# Properties predicted by machine learning for materials that may not exist

compound  symmetry  functional  remark  result
Y₇VHg₁₄Te₃₃  R3̄m, #166  ML-HSE06  -  predicted band gap 0.30 eV
In₀.₃₁₂₅Ga₀.₆₈₇₅As/Ge heterostructure on a (110) GaAs substrate  -  ML-HSE06 + spin-orbit coupling  this method failed a lab check  hole barrier from the first layer into the second -0.40 eV
film of Ti₃Cu on a-ZrO₂  -  ML-r²SCAN  a learned potential made the glass  unrelaxed work of separation 4.22 J/m²
Bi₂Se₃(0001)/WSe₂(0001) interface  -  ML-r²SCAN+rVV10  this method failed a lab check  work of separation 0.28 J/m²